Output of a DFT surrogate for possibly hypothetical materials (not first-principles results).

formula & symmetry & method & remark & result \\
\hline
interface of In$_{0.3125}$Al$_{0.6875}$As with In$_{0.0625}$Al$_{0.75}$Ga$_{0.1875}$As$_{0.5}$P$_{0.5}$ on a (001) GaSb substrate & - & ML-HSE06 + spin-orbit coupling & this method failed a lab check & valence band offset ΔE$_{v}$ (positive if lower in In$_{0.0625}$Al$_{0.75}$Ga$_{0.1875}$As$_{0.5}$P$_{0.5}$) 0.02 eV \\
a-W$_{0.8}$Ti$_{0.14}$Co$_{0.06}$ & - & ML-r²SCAN & a learned potential made the glass; the modulus is about 15% above a fully relaxed glass's & E 198 GPa \\
SrCaBe$_{2}$Cd$_{2}$N$_{4}$(1$\bar{2}$0) slab & P$\bar{1}$ & ML-r2SCAN+rVV10 & - & surface energy 1.09 J/m² \\
ordered Ba$_{0.25}$Ca$_{0.75}$O & Pm$\bar{3}$m & ML-r²SCAN & - & static k value 31.5 \\
tetragonal PbTiO$_{3}$(100) with a NbC(100) overlayer & - & ML-r2SCAN+rVV10 with HSE06 band edges & this method failed a lab check & barrier height Φ$_{Bn}$ 0.41 eV \\
Ba2TmPd2O7 & Pnma & ML-HSE06 & 4f levels left out & predicted E$_{g}$ 0.00 eV \\
MoNi gate electrode on a-SiO$_{2}$ & - & ML-r²SCAN & a learned potential made the glass; this method failed a lab check & effective work function (EWF) 4.30 eV \\
Rb6Si10O23 & Amm2 & ML-r²SCAN & - & hole effective mass m$_{p}$* 11.8 m_0 \\